| formula | symmetry | system | theory | remark | result |
|---|---|---|---|---|---|
| HfPtBa2O6 | P-31m, #162 | - | ML-r²SCAN | - | predicted electronic band gap 2.50 eV |
| a-Ag19Sb14Si5Se62 | - | - | ML-r2SCAN+rVV10 | a learned potential made the glass | E-modulus 25.0 GPa |
| amorphous 38.9Bi2O3-36.1PbO-25ZrO2 (mol%) | - | - | ML-r2SCAN+rVV10 | a learned potential made the glass | E-modulus 40.8 GPa |
| CrB-type TaB | - | boron diffusion via vacancies, path: the easiest | ML-r2SCAN on a learned potential's paths | - | migration energy ΔEm 1.57 eV |
| In2ScSr | P4/mmm, #123 | - | ML-r²SCAN | - | predicted electronic band gap 0.00 eV |
| CuIr3Hf4 | Pmm2, #25 | (110) surface plane | ML-RPBE | - | ΔE_OH* (RPBE) -1.63 eV |
| LiZnSiO4H | C2/m, #12 | at a temperature of 300 K | ML-r²SCAN | - | phonon thermal conductivity of the isotopically pure crystal 4.8 W/(m·K) |
| Rh | Fm-3m | dilute As solute | ML-r²SCAN | - | solution enthalpy referenced to the pure solute element -0.21 eV |
| TaNdO4 | P2_1, #4 | - | ML-r2SCAN+rVV10 | - | hole effective mass mh* 3.2 mₑ |
| half-Heusler NbFeSb (110) deposited on tetragonal SnO2 (110), lattice match 2 | - | - | ML-r2SCAN+rVV10 | this method failed a lab check | W_sep 2.01 J m⁻² |
| cubic Fe (100) deposited on hexagonal WN (10-10) | - | - | ML-r2SCAN+rVV10 | this method failed a lab check | W_sep 3.31 J m⁻² |
| amorphous Si49Al40Y11 oxide | - | - | ML-r2SCAN+rVV10 | a learned potential made the glass | mass per unit volume 2.89 g/cc |